A fitted model's guesses for materials that may not exist (not calculations):

Crystal & Symmetry & System & Functional & Isotropic surface stress f (tensile positive) [N/m] \\
\hline
BaCu8As4 & I4/m & (110) surface & ML-DFT (r2SCAN) & 0.24 \\